Estimates, from a fitted model

# ML-estimated atomic volume [Å³]; ML-estimated rigidity modulus [GPa]
ReIr2Te6Cl6 26.5 15.9
Rb3Re3S4I4 33.2 7.2
KLaF5 15.48 19.4
Ta2Tl2V7HO24 (No. 11) 14.51 27.7
Rb4As3 36.7 8.1
ZrN4Sb2 15.13 43.0
Ge2Au5C2 16.65 27.0
Rb4V5ZnClO15 17.69 17.4
Ca7Co3 (P63mc) 30.9 10.8
Pr6Se10O39 14.56 26.4
Ca3In4O9 13.32 57
ScBi 26.7 34.0
Ge9H15WNO7 12.79 10.6
Re2Dy4S13 20.4 34.0
Ba9Cl3F5 30.0 14.3
Ca2Mn6Se11 22.1 22.9
Ca3Mg4Ga3F23 12.34 38.9
HoRbH2P2O8 12.94 25.4
H17C20S2BrO8 11.00 6.4
Rb2Na5Ga7O14 13.98 34.8
Cs3HNiS2Cl2O6 (Cmc21) 20.6 10.4
Ce3Zn0.04Mg0.46SiS7 23.0 29.7
WI4O15 14.93 19.8
SeNb 17.61 78
Li2TeN2O5 11.42 20.2
LiBH9C2Pd (No. 14) 9.14 9.2
N3O4 13.57 5.6
AgSbH6C2S2 13.87 7.0
La2BaNiO5 15.13 57
HLu3O4 12.48 81
KLiMo3O10 14.34 18.5
KP4BrO6 17.52 13.6